Machine-learning estimates, not calculations

monoclinic ZrO2 [P21/c], Mn-on-Zr substitution with the F-on-O substitution as its nearest neighbour / ML-predicted HSE06 / defect-pair binding energy for F_O(0) + Mn_Zr(-2) → F_O–Mn_Zr(-2) 0.65 eV
HfZrO4 [Pc], first-neighbour pair formed by an interstitial Cr atom and Zn substituting for Zr, an ordered alloy / ML-HSE06 / stabilization energy of the pair in Zn_Zr(-2) + Cr_i(+3) → Zn_Zr–Cr_i(+1) 2.28 eV
ZnTe [F-43m], Se(Te) diffusing via V(Te), q = +2, zinc-blende / surrogate r2SCAN / migration barrier 1.53 eV
LiTaO3 [R3c], Se migration by the interstitial mechanism, rhombohedral, charge 0 / ML-HSE06 / migration energy 0.84 eV
Y2O3 [Ia-3], As substituting O and migrating via a O vacancy [-1], bixbyite / ML-estimated r2SCAN / diffusion barrier 2.59 eV
wurtzite GaN [P63mc], Li in place of one Ga atom next to Ti on the Ga site / ML-predicted HSE06 / binding energy in the neutral charge state 3.07 eV
bulk 2H-MoS2, Cl on S's site next to F on S's site / ML-estimated HSE06 (remark: shallow levels aren't counted) / position of the +1/0 level above the VBM 0.62 eV
rhombohedral LaAlO3 [R-3c], Si substituting for Al with Y at a site normally held by Al as its nearest neighbour / ML-estimated HSE06 / energy released by the reaction Si_Al(+1) + Y_Al(+1) → Si_Al–Y_Al(+2) 0.07 eV